Machine-learning estimates, not calculations

compound  space group  case  method  remark  result
AlN  P63mc  P migration by the interstitial mechanism, wurtzite, charge +5  ML-predicted r2SCAN  -  migration barrier 3.04 eV
α-quartz SiO2  P3221  vacancy-fluorine pair (V_O–F_i)  ML-estimated HSE06  shallow levels aren't counted  transition level below conduction band (+1/-1) 3.17 eV
alpha-Al2O3  -  calcium-molybdenum pair (Ca_Al–Mo_Al)  ML-HSE06  -  binding energy (positive if they attract) (Ca_Al(-1) + Mo_Al(0) → Ca_Al–Mo_Al(-1)) 0.19 eV
beta-Ga2O3  C2/m  Mg on Ga's site next to Re on Ga's site  ML-estimated HSE06  -  binding energy (positive if they attract) (Mg_Ga(-1) + Re_Ga(+2) → Mg_Ga–Re_Ga(+1)) 0.87 eV
zinc-blende GaAs  F-43m  K on Ga's site next to N on As's site  surrogate HSE06  -  binding energy (positive if they attract) (K_Ga(-2) + N_As(0) → K_Ga–N_As(-2)) 1.09 eV
rutile GeO2  P42/mnm  hafnium-strontium pair (Hf_Ge–Sr_Ge)  ML-predicted HSE06  -  binding energy (positive if they attract) (Hf_Ge(0) + Sr_Ge(-1) → Hf_Ge–Sr_Ge(-1)) 0.27 eV
3C-SiC  F-43m  As on C's site next to Pt on Si's site  ML-predicted HSE06  shallow levels aren't counted  transition level above valence band (0/-1) 1.57 eV
monoclinic HfO2  P21/c  Sn on Hf's site next to interstitial N  ML-estimated HSE06  -  binding energy (positive if they attract) (Sn_Hf(0) + N_i(+3) → Sn_Hf–N_i(+3)) 0.56 eV